Surrogate-model predictions

When hexagonal BN(0001) with a cubic GaN(110) overlayer is calculated with ML-r²SCAN+rVV10, the work of separation is 0.34 J/m².
We ran ML-r²SCAN+rVV10 on Al(111) with a Ta<sub>2</sub>C(01-11) overlayer and found that its work of separation is 3.04 J/m².
We ran ML-r²SCAN+rVV10 on SrO<sub>2</sub>(001) with a MoB(001) overlayer (remark: this method failed a lab check: work of separation) and found that its work of separation is 1.68 J/m².
We ran ML-r²SCAN+rVV10 on LaBi(100) with a NdTe(100) overlayer and found that its work of separation is 1.35 J/m².
We ran ML-r²SCAN+rVV10 on YB<sub>4</sub>(110) with a TaS<sub>2</sub>(0001) overlayer and found that its work of separation is 1.92 J/m².
When ZnSe(110) with a Pb<sub>2</sub>ZrTiO<sub>6</sub>(110) [perovskite (100)] overlayer is calculated with ML-r²SCAN+rVV10, the work of separation is 0.67 J/m².
We ran ML-r²SCAN+rVV10 on KF(100) with a SrV<sub>2</sub>O<sub>6</sub>(001) overlayer and found that its work of separation is 0.31 J/m².
We ran ML-r²SCAN+rVV10 on tetragonal BaTiO<sub>3</sub>(100) with a BaZrN<sub>2</sub>(001) overlayer and found that its work of separation is 2.94 J/m².
We ran ML-r²SCAN+rVV10 on AuSn(10-11) with a Zr<sub>2</sub>Ni(110) overlayer and found that its work of separation is 3.3 J/m².
When ZnPdF<sub>6</sub>(0001) with a PtS<sub>2</sub>(0001) overlayer is calculated with ML-r²SCAN+rVV10, the work of separation is 0.31 J/m².
We ran ML-r²SCAN+rVV10 on Im-3m Na(100) on P63/mmc Zr(10-10) and found that its work of separation is 1.11 J/m².
When P-43m Cu3TaS4(110) on I41/a SrMoO4(001) is calculated with ML-r²SCAN+rVV10, the work of separation is 0.54 J/m².
We ran ML-r²SCAN+rVV10 on RuSi(110) with a SrCN<sub>2</sub>(01-12) overlayer and found that its work of separation is 0.94 J/m².
We ran ML-r²SCAN+rVV10 on fluorite-structured CdF<sub>2</sub>(110) with an AgMg(110) overlayer (remark: this method failed a lab check: a work of adhesion's change between two substrates) and found that its work of separation is 1.98 J/m².
We ran ML-r²SCAN+rVV10 on Si(111) with a TiS<sub>3</sub>(10-1) overlayer and found that its work of separation is 1.72 J/m².
We ran ML-r²SCAN+rVV10 on MgSiN<sub>2</sub>(010) with an YAg(110) overlayer (remark: this method failed a lab check: work of separation) and found that its work of separation is 1.85 J/m².